Surrogate-model predictions

3C-SiC, K atom at an interstitial site beside interstitial K by ML-estimated HSE06 → neutral binding energy -0.31 eV
monoclinic ZrO2 (space group P21/c), Nb_Zr substitution next to a Co atom at an interstitial site by surrogate HSE06 (remark: shallow levels aren't counted) → (0/-1) level measured from the valence band maximum 4.43 eV
β-Ga2O3, substitutional La on the Ga site adjacent to F occupying one O site by ML-HSE06 → binding energy (positive if they attract) (Fermi level at mid-gap) 0.25 eV
monoclinic HfO2, La-on-Hf substitution and one K atom in place of a host Hf atom on neighbouring sites by estimated HSE06 (remark: shallow levels aren't counted) → charge transition level (+1/0) below the conduction band minimum 5.08 eV
wurtzite ZnO (space group P63mc), complex of the Ba-on-Zn substitution and substitutional Cu on the Zn site at nearest-neighbour separation by ML-predicted HSE06 → binding energy when E_F lies at the conduction band's bottom 0.16 eV
YF3 (space group Pnma), Ga on interstitial sites with charge +1, orthorhombic by ML-predicted r2SCAN → long-range migration barrier 0.99 eV
diamond cubic Si, C on Si's site next to F on Si's site by estimated HSE06 → binding energy associated with C_Si(0) + F_Si(0) → C_Si–F_Si(0) 1.2 eV
cuprite Cu2O, nearest-neighbour pair of the Be interstitial and Nb at a site normally held by Cu by ML-predicted HSE06 → binding energy in the neutral charge state 0.39 eV
hexagonal La2O3, nearest-neighbor pair of a Mo_La substitution and a Ge_La substitution by ML-estimated HSE06 → pair binding energy at total charge 0 0.56 eV
GeO2 (space group P3121), W migration by the interstitial mechanism, α-quartz, charge 0 by ML-HSE06 → migration energy 1.55 eV
ceria (CeO2), one Mn atom in an interstitial position immediately neighbouring the Ni interstitial by ML-predicted HSE06 → pair binding energy (Mn_i(+4) + Ni_i(+3) → Mn_i–Ni_i(+7)) -1.18 eV
fluorite CaF2, nearest-neighbour configuration of the N-on-F substitution and Nb on the Ca sublattice by estimated HSE06 → binding energy (positive if they attract) (between neutral defects) 6.42 eV
HfZrO4 (space group Pc), Sc_Hf substitution paired with titanium substituting for zirconium, an ordered alloy by ML-HSE06 → pair binding energy (Sc_Hf(0) + Ti_Zr(0) → Sc_Hf–Ti_Zr(0)) 0.14 eV
2H-WSe2, Nb replacing a W atom beside K replacing a W atom by surrogate HSE06 (remark: shallow levels aren't counted) → E(-1/-2) − E_VBM 0.79 eV
quartz (SiO2) (space group P3221), Hf_Si-N_i complex by ML-estimated HSE06 → energy released by the reaction Hf_Si(0) + N_i(-1) → Hf_Si–N_i(-1) 0.61 eV
wurtzite GaN, F_i interstitial next to an O_i interstitial by estimated HSE06 → binding energy of the pair in charge state 0 1.31 eV
ZnSe (space group F-43m), migration of interstitial Mn, zinc-blende, charge 0 by ML-estimated r2SCAN → kinetic barrier to long-range diffusion 0.42 eV
zinc-blende CdTe, substitutional Mo on the Cd site paired with B substituting for Cd at nearest-neighbour distance by estimated HSE06 → defect-pair binding energy for B_Cd(+1) + Mo_Cd(+1) → B_Cd–Mo_Cd(+2) -0.15 eV
zinc-blende SiGe, gallium in place of one silicon atom next to a nitrogen interstitial, an ordered alloy by ML-HSE06 → binding energy, neutral complex from neutral partners 0.73 eV
θ-Al2O3, interstitial Co atoms in charge state +3 by ML-HSE06 → migration barrier 1.35 eV
bixbyite In2O3, carbon substituting for indium paired with a Mn_i interstitial by ML-predicted HSE06 (remark: shallow levels aren't counted) → ε(+4/+3) − E_V 1.11 eV
InGaZnO4 (space group P2/m), first-neighbour pair formed by the F_O substitutional defect and Ca at a site normally held by Ga, an ordered alloy by estimated HSE06 → E_B (neutral) 3.25 eV
zinc-blende GaP, complex of F substituting for P and Li in place of one Ga atom by ML-HSE06 (remark: shallow levels aren't counted) → thermodynamic charge transition level (0/-1) from the valence band 1.68 eV
rock-salt MgO, nearest-neighbor pair of a lanthanum atom occupying a magnesium site and boron at a magnesium site by ML-HSE06 (remark: shallow levels aren't counted) → +2/+1 charge-state transition energy above the VBM 5.25 eV